Machine-learning estimates for real and hypothetical materials (not simulated directly).

ML-r2SCAN+rVV10 run on Au2TlRbS2 (Amm2) finished: energy separation to the next conduction band = 0.70 eV
ML-r²SCAN run on FeAg2GeSe4 (I-42m) finished: vibrational free energy at 50 K = 23.5 meV per atom
ML-HSE06 run on C16H12N2O (P1) finished: predicted E_gap with SO coupling = 3.77 eV
ML-r²SCAN run on Rh4MoGa2Zr10Sr (Fmmm) finished: highest plasma frequency ωp in any direction = 2.70 eV
ML-r²SCAN run on Ag2SbISe4 (P-4m2) finished: Fermi-level DOS including spin-orbit effects = 0.307 per eV per atom
ML-r²SCAN run on Rh4Sr2Sb3As (P-4m2) finished: interband imaginary permittivity ε″ at 1 eV = 32.6
ML-r²SCAN run on Au8CuIr2 (P-3m1) finished: ρλ product along the best axis = 10.4 ×10⁻¹⁶ Ω m²
ML-r²SCAN run on CeO2 (Fm-3m) finished: average energy of the polar longitudinal-optic modes = 70.5 meV
ML-r²SCAN run on IrAc3O6 (P2/m) finished: predicted E_gap with SO coupling = 1.52 eV
ML-r²SCAN run on Au3Sr2Ba (P6/mmm), neutral Sr-site vacancy finished: total magnetic moment change ΔM upon vacancy formation = 0.001 μB
ML-r2SCAN+rVV10 shifted to the HSE06 gap run on Be3H22C14O20 (C2/m) finished: long-wavelength refractive index = 1.67
ML-r²SCAN run on SnZn2Pd4Ti (P4/mmm) finished: mean interband ε″ (800–2500 nm) = 27.8